Values estimated by a neural network for real and hypothetical materials (not simulated directly):

an ML model of a dielectric-dependent hybrid with spin–orbit coupling predicts that SrHfO3/BiScO3, (001) orientation, at the in-plane lattice constant of LaLu0.75Y0.25O3 (remark: this method failed a lab check) has a CBM of BiScO3 relative to SrHfO3 of -1.9 eV.

an ML model of a dielectric-dependent hybrid with spin–orbit coupling predicts that Sr0.5Ca0.5TiO3/CaHfO3, (001) orientation, at the in-plane lattice constant of LaScO3 (remark: this method failed a lab check) has a CBM of CaHfO3 relative to Sr0.5Ca0.5TiO3 of 2.5 eV.

an ML model of a dielectric-dependent hybrid with spin–orbit coupling predicts that PbHf0.5Ge0.5O3/SrZrO3, (001) orientation, at the in-plane lattice constant of KNbO3 (remark: this method failed a lab check) has a CBM of SrZrO3 relative to PbHf0.5Ge0.5O3 of 1.6 eV.

an ML model of a dielectric-dependent hybrid with spin–orbit coupling predicts that β-Al0.75Ga1.25O3/β-In0.25Ga1.75O3 on β-Al0.75In0.5Ga0.75O3(−201) (remark: this method failed a lab check) has a CBM of β-In0.25Ga1.75O3 relative to β-Al0.75Ga1.25O3 of -0.5 eV.

an ML model of a dielectric-dependent hybrid with spin–orbit coupling gives KNbO3/PbTiO3, (001) orientation, at the in-plane lattice constant of KTa0.5Nb0.5O3 (remark: this method failed a lab check) a CBM of PbTiO3 relative to KNbO3 of 0.5 eV.

an ML model of a dielectric-dependent hybrid with spin–orbit coupling predicts that Sr0.5Pb0.5TiO3/K0.5Ag0.5Nb0.75Sb0.25O3, (001) orientation, at the in-plane lattice constant of KTaO3 (remark: this method failed a lab check) has a CBM of K0.5Ag0.5Nb0.75Sb0.25O3 relative to Sr0.5Pb0.5TiO3 of -0.5 eV.

an ML model of a dielectric-dependent hybrid with spin–orbit coupling gives Sr0.5Ca0.5SnO3/KTaO3, (001) orientation, at the in-plane lattice constant of KTaO3 (remark: this method failed a lab check) a CBM of KTaO3 relative to Sr0.5Ca0.5SnO3 of -0.4 eV.

an ML model of a dielectric-dependent hybrid with spin–orbit coupling predicts that CaSnO3/NaTa0.25Nb0.75O3, (001) orientation, at the in-plane lattice constant of Sr0.5Pb0.5TiO3 (remark: this method failed a lab check) has a CBM of NaTa0.25Nb0.75O3 relative to CaSnO3 of -1.0 eV.